In2MnF5 [C2/c]; ML-HSE06; high-frequency dielectric constant: 3.63
NbZn3 deposited on β-Ga2O3 (001); ML-r2SCAN; areal energy density of the interface: 1.25 J/m2
La12Y4ScTi3Ga2 [Cm]; ML-r2SCAN; ω_p: 1.56 eV
Sr3FeN3 [P6_3/m], neutral strontium vacancy defect, Sr-rich regime; ML-r2SCAN; formation enthalpy: 2.97 eV
(10-14) Ca3V2O8 surface [R-3c], from the bulk band edges; ML-HSE06; valence band maximum below the vacuum level: 7.95 eV
CaPtGe2 [Cmcm]; ML-r2SCAN; modulus of rigidity: 32.4 GPa
Sc2RuAu [P4/mmm]; ML-r2SCAN; ω_p: 5.35 eV
KYCr2O8 [Pnma]; ML-r2SCAN+U; modulus of rigidity: 19.2 GPa